Estimates for ideal, clean interfaces

estimated r2SCAN+rVV10 run on Fm-3m Au (100)/Im-3m Cs (100) interface finished: work of separation W_sep = 1.29 J m-2
estimated r2SCAN+rVV10 run on Fm-3m YH2(111) on C2/m Sr2Ru3O10(100) finished: work of separation W_sep = 3.39 J m-2